Approximate values from a learned model for possibly hypothetical materials (not simulated directly).

At the ML-r²SCAN level, Sr3Ag3In8 (Immm, orthorhombic) shows a resistivity ρ at 300 K of 27.2 micro-ohm cm.
According to ML-r2SCAN+rVV10, Pb7Zn8BrTe8S8 (P1, triclinic) has an E_form of -0.56 eV per atom.
At the ML-r²SCAN level, Ta5As4 in contact with Si(111) shows an energy per unit interface area of 1.14 J m-2.
According to ML-HSE, amorphous As-Se-Ge-Te (37 at.% Se, 13 at.% Ge and 12 at.% Te, balance As) (remark: a learned potential made the glass) has a predicted band gap excluding tail states of 1.87 eV.
According to ML-r²SCAN, Te32Ir27Pt9 (I4mm) has an E_form of -0.15 eV per atom.
According to ML-r2SCAN with HSE06 band edges, Zr3Ir in contact with InAlP2(110) (remark: this method failed a lab check) has a Schottky barrier height for electrons of 0.90 eV.
At the ML-HSE level, Ca3GeTe4 (R-3m, rhombohedral) shows a predicted VBM–CBM gap of 2.15 eV.
At the ML-r2SCAN+U level, CuFeV4O12 (R32, rhombohedral) shows a hole effective mass m_h* of 19.4 m_e.
According to ML-r²SCAN, Rb3GaO3 (C2/m, monoclinic) has a static dielectric constant of 9.0.
According to ML-r²SCAN, ScAlGeBrNO8 (P21, monoclinic) has an electronic dielectric constant of 3.21.
According to an ML model of the study of adsorption in HSE06+D4 (starting from r2SCAN's structures), the MnRh5 (013) surface (Amm2, orthorhombic) has a hydrogen adsorption energy E_ads at the HSE06-D4 level of -0.89 eV.
At the ML-r2SCAN+rVV10 level, CaMg3Ga12As4Se16 (C2/c, monoclinic) (remark: without LO-TO splitting) shows an ω_max(Γ) of 332 cm^-1.